Surrogate-model predictions for known or invented materials:

| Formula | Theory | Remark | Conduction-edge offset (barrier for electrons) [eV] |
|---|---|---|---|
| Hf0.9Ca0.1O1.63N0.18/4H-SiC interface | ML-r2SCAN with hybrid band edges | a learned potential made the glass; this method failed a lab check | 0.62 |
| Ga0.9Sc0.1O0.91N0.39/Si interface | ML-r2SCAN with hybrid band edges | a learned potential made the glass; this method failed a lab check | -0.42 |
| Sm0.5Si0.5O1.5N0.17/4H-SiC interface | ML-r2SCAN with hybrid band edges | a learned potential made the glass; this method failed a lab check; 4f levels left out | 1.48 |
| La0.9Dy0.1O1.5/SiGe3 interface | ML-r2SCAN with hybrid band edges | a learned potential made the glass; this method failed a lab check; 4f levels left out | 2.43 |